Approximate values from a learned model for known or invented materials (not first-principles results)

ML-DFT (r2SCAN) predicts that KLi₆SbO₆ (R3̄m) has a m_h* of 2.17 m0.
ML-r2SCAN+rVV10 predicts that HfSnF6 (Cmme) has a m_h* of 1.83 m0.
ML-r2SCAN+rVV10 predicts that C₁₄H₁₈N₂O₃S (P1̄) has a m_h* of 10.8 m0.
ML-r2SCAN+rVV10 predicts that Li₃(NO₃)(TeO₄)·H₂O (P2₁/m) has a m_h* of 10.8 m0.
ML-r2SCAN+rVV10 predicts that SrCaZnSbP (Cmc2₁) has a m_h* of 0.292 m0.
ML-r2SCAN+rVV10 gives FrAs₄O₆Br (P1) a m_h* of 2.14 m0.
ML-r2SCAN+U gives RbCuCoO2 (P21) a m_h* of 5.1 m0.
ML-r2SCAN+rVV10 gives GeTeSe₄ (Cm) a m_h* of 0.65 m0.
ML-DFT (r2SCAN) predicts that ZnGa₄P₄S (C2/m) has a m_h* of 0.54 m0.
ML-r2SCAN+rVV10 gives KCsLiBr3 (P21/m) a m_h* of 4.5 m0.
ML-DFT (r2SCAN) gives Rb₂WPuO₆ (Fm3̄m) a m_h* of 2.56 m0.
ML-r2SCAN+U predicts that RaNb₃Co₁₁P₂O₃₂ (P1̄) has a m_h* of 11.1 m0.
ML-DFT (r2SCAN) gives RbBaOsO₄ (I4mm) a m_h* of 3.01 m0.
ML-r2SCAN+rVV10 gives C₁₀H₁₂AgN₃O₆ (P1̄) a m_h* of 10.3 m0.
ML-r2SCAN+rVV10 predicts that C₄H₄O₄Ag₂ (P2₁/c) has a m_h* of 3.4 m0.
ML-DFT (r2SCAN) predicts that MgCu(SeO₄)₂ (P1̄) has a m_h* of 9.2 m0.